# Neural-network predictions for real and hypothetical materials

## tetragonal CoCePO (space group P4/nmm)
ML-DFT (r2SCAN) results
hydrostatic bulk modulus: 102 GPa

## monoclinic Pt6RuNi (space group C2/m)
ML-DFT (r2SCAN) results
density: 18.8 g/cm³

## Pr2V3Os2Pd13 (space group Pnnm)
ML-DFT (r2SCAN) results
states at Fermi level: 0.61 per eV per atom

## tetragonal NiTiCo2 (space group P4/mmm)
ML-r²SCAN+rVV10 results
lead of parallel spins over the best other order: 43 meV per magnetic atom